A neutral vacant N site in GeN4Ti2 in Cmcm, #63 (N-rich limit) was studied in ML-r2SCAN, where its formation energy equals 0.28 eV.
amorphous SiO2/HfO2 with an oxide layer of 75% V and 25% W was studied in ML-r2SCAN (remark: a learned potential made the glass; this method failed a lab check; the HfO2 is largely crystalline), where its threshold shift equals -0.221 V.
Within ML-HSE06, N substituting for O in Al2MgO4 in Fd-3m, #227 (remark: further charges may be stable) is found to have a transition level above valence band (0/-1) of 2.77 eV.
Within ML-r2SCAN+rVV10, without spin-orbit coupling, averaged at 300 K, over all directions, Ge3Mo2WSe15 in Fmm2 is found to have a mean hole mass of 2.02 mₑ.
Within an ML model of a dielectric-dependent hybrid with spin–orbit coupling, the junction between SrZrO3 and BiAlxY1−xO3 (x = 0.5) on a (001) Sr0.5Pb0.5SnO3 substrate (remark: this method failed a lab check) is found to have an electron barrier from the first layer into the second of -1.44 eV.
Within ML-r2SCAN, the (111) facet of Be4Ni7Pb in P4/nmm, #129 is found to have an adsorption energy of O by r2SCAN of -1.00 eV.
K in Ni at 500 K was studied in ML-r2SCAN, where its free energy of segregation to grain boundaries equals -2.02 eV.
Ba3GeP4 in Pnma, #62 was studied in ML-r2SCAN+rVV10, where its bulk modulus equals 43.8 GPa.
Au substituting for Cu in Cu2Ga2S3Te in C2, #5 (under the most favorable growth conditions for the defect) was studied in ML-r2SCAN with HSE06 band edges (remark: further charges may be stable), where its formation energy with Fermi level in mid gap equals 0.45 eV.
cadmium in copper at 500 K was studied in ML-r2SCAN, where its free energy of segregation to grain boundaries equals -0.51 eV.
Within ML-r2SCAN, B2GaO6Y in C2, #5 (300 K) is found to have an isotopically pure lattice thermal conductivity of 4.8 W/(m K).
Within ML-r2SCAN+rVV10, amorphous Mg45Al43N12 oxide (remark: a learned potential made the glass) is found to have a density of 3.17 g/cm³.
CrSBr(001) with a CdTe(110) overlayer was studied in ML-r2SCAN+rVV10 with HSE06 band edges, where its valence offset (film less substrate) equals 1.30 eV.
The (001) facet of CuGa3Li2Pd2Ti3 in I-4m2, #119 was studied in ML-r2SCAN, where its surface energy equals 1.86 J/m².
Cr2O4Ra in Pmmn, #59 was studied in ML-r2SCAN+U, where its mean electron effective mass equals 1.26 electron masses.
Within ML-r2SCAN, RbLa12Sn2VO24 in P-1 is found to have a bulk modulus of 95 GPa.